Approximate values: calculated results with some random noise added.

Question: For the 2D heterostructure GaS/WSi2N4, what is the CBO (GaS − WSi2N4) in approximate r²SCAN+rVV10 with HSE06 band edges? Answer: about -0.7 eV.
The approximate r²SCAN+rVV10 with HSE06 band edges value of the CBO (HfNI − HgI2) for HfNI on HgI2 is 0.02 eV.
The entry for the SiGe (Ge fraction 0.375)/SiSn (Sn fraction 0.03125) heterojunction, coherently strained to (001)-oriented Ge records the approximate HSE06+SOC VBO (Si0.625Ge0.375 − Si0.96875Sn0.03125) as 0.13 eV.
Density functional theory with approximate DFT-r2SCAN puts the (+1/0) charge transition level above the VBM for Mg on Ga's site next to Zn on Ga's site in beta-Ga2O3 (C2/m) (remark: the host may rearrange around Mg_Ga–Zn_Ga(+1)) at about -0.54 eV.
The entry for Fm-3m CaF2(111) on C2/m As2Te3(100) records the approximate r²SCAN+rVV10 with HSE06 band edges CBO (CaF2 − As2Te3) as about 3.67 eV.
If you need the Schottky barrier height for holes for the CrB-type TaB(010)/rhombohedral BaTiO3(11-20) contact (remark: this method failed a lab check: a barrier's change between two metals on one substrate), approximate r²SCAN+rVV10 with HSE06 band edges gives about 2.71 eV.
Note that the approximate DFT-HSE06 (0/−2) charge transition level below the CBM for a complex of a magnesium dopant on a zinc site and an oxygen interstitial in indium gallium zinc oxide InGaZnO4 (#10, alloy in an ordered configuration) is 0.5 eV.
For a complex of a hafnium dopant on a zirconium site and a hydrogen interstitial defect in monoclinic ZrO2, the complex binding energy (neutral pair from neutral constituents, isolated defects minus complex) expected from approximate DFT-HSE06 is about 0.11 eV.
The approximate DFT-r2SCAN number for the metastable (+3/+2) charge transition level above the VBM of a complex of a nitrogen dopant on an oxygen site and a hydrogen interstitial defect in hexagonal La2O3 (remark: the host may rearrange around N_O–H_i(+2)) is about 0.80 eV.
Approximate DFT-r2SCAN puts the energy difference ΔE for Si-site substitution in the first Si atomic layer, measured from the main interface site for N substituting for Ge or Si at the Ge/Si(111) heterointerface (areal density 1.95 × 10¹⁴ cm⁻²) (remark: another sort of site lies lower) at 0.49 eV.
For a system consisting of a complex of aluminum on a lattice site and sulfur on a lattice site in diamond cubic Si (#227), the approximate DFT-HSE06 complex binding energy ((Al_Si–S_Si)⁰ from Al_Si⁻¹ + S_Si⁺¹, isolated defects minus complex) is 0.8 eV.
For the VBO (B4C − PbSe) for a monoclinic B4C(010)/cubic PbSe(100) junction, the approximate r²SCAN+rVV10 with HSE06 band edges value is about -1.36 eV.
We report the approximate r²SCAN+rVV10 with HSE06 band edges Schottky barrier height for electrons for the NiAl(110)–rock salt-structured ScN(001) interface as -0.45 eV.
The predicted VBO (In0.125Al0.8125Ga0.0625As − AlAs) for the In0.125Al0.8125Ga0.0625As/AlAs heterojunction, coherently strained to (001)-oriented Al0.25Ga0.75As, using approximate HSE06+SOC, is 0.18 eV.
When C on O's site next to Sr on Hf's site in HfO2 (Pca21) is treated with approximate DFT-r2SCAN, the energy of the lowest-lying structure found with net charge -4 and pair distance 4.18 Å, referenced to the closest pair is about -1.08 eV.
With the approximate DFT-r2SCAN functional, the upper bound to the energy barrier for migration in three dimensions for C_i migration in bulk 2H-WSe2 (#194, q = 0) works out to about 3.63 eV.
In this work, the complex binding energy (Fermi level at the host's own trapped hole's level, isolated defects minus complex) for a complex of a nitrogen dopant on an oxygen site and an yttrium dopant on a hafnium site in ferroelectric orthorhombic HfO2 (remark: N_O–Y_Hf(+4) has rearranged away from the named sites; N_O–Y_Hf(+4) may not be converged; the host may rearrange around N_O(+7); N_O(+7) may not be converged; the host may rearrange around Y_Hf(+1)) at the approximate DFT-HSE06 level is about 0.38 eV.
Q: What is the approximate DFT-HSE06 (−1/−3) charge transition level below the CBM for a complex of a silicon dopant on an aluminum site and an yttrium dopant on an aluminum site in alpha-Al2O3 (remark: Si_Al–Y_Al(-3) may not be converged; some electrons of Si_Al–Y_Al(-3) may be the host's own)? A: about 0.69 eV.
